Crystal, Symmetry, Functional, Result
PdInCsF₆, "P312, No. 149", ML-r²SCAN shifted to the HSE06 gap, index of refraction at 589 nm 1.46
Cr₂PbBaO₅, "P4mm, No. 99", ML-r²SCAN+U, d ln M/d ln V 0.27